Crystal	Symmetry	Theory	Maximum local magnetic moment [μ_B]
Ni2Na3Si3	P-4m2	ML-DFT (r2SCAN)	0.195
Ru2NaRbO6	P4/mmm	ML-DFT (r2SCAN)	1.21
CrPN3	Amm2	ML-DFT (r2SCAN)	2.28
Mn7Ni2Mg11Si10O40	R-3m	ML-DFT (r2SCAN)	4.1
Ni9Ta4Sb2O24	R-3m	ML-r2SCAN+U	1.69
Fe2HgS4	I-4	ML-DFT (r2SCAN)	3.44
Co4LaSrAs4	P4/mmm	ML-DFT (PBEsol)	0.60
NaSbNiWO6	P21	ML-hybrid DFT (HSE06)	1.69
Au4Pd12V3Mn	R-3m	ML-DFT (r2SCAN)	4.2
RuCr2W2O3F9	R32	ML-r2SCAN+U	2.50
V6Fe5CoO24	P1	ML-r2SCAN+U	4.0
V7ZrNiAg7F48	C2/m	ML-r2SCANh	1.65